Surrogate-model predictions

hexagonal Ru (0001) on top of η′-Cu6Sn5 (100) | ML-predicted r²SCAN+rVV10 | work of separation: 3.29 J/m²
spinel Mg2GeO4 (111) on top of tetragonal BaCu2O2 (100) | ML-predicted r²SCAN+rVV10 | work of separation: 1.97 J/m²
trigonal Ta2C (0001) on top of hexagonal HfB2 (10-11) | ML-predicted r²SCAN+rVV10 | work of separation: 4.83 J/m²
orthorhombic YGe (001) on top of orthorhombic Ag5SbS4 (010) | ML-predicted r²SCAN+rVV10 (remark: this method failed a lab check: work of separation) | work of separation: 1.69 J/m²
R-3m NaInS2(10-14) on F-43m CdTe(110) | ML-predicted r²SCAN+rVV10 | work of separation: 0.28 J/m²
Heusler Co2FeGa (100) on top of trigonal Ti2O (01-11) | ML-predicted r²SCAN+rVV10 | work of separation: 3.78 J/m²
Ba(110) on KCl(001) (rock salt structure) | ML-predicted r²SCAN+rVV10 (remark: this method failed a lab check: a work of adhesion's change between two substrates) | work of separation: 0.22 J/m²
orthorhombic Pd3S (001) on top of orthorhombic V2MoO8 (010) | ML-predicted r²SCAN+rVV10 (remark: this method failed a lab check: work of separation) | work of separation: 1.49 J/m²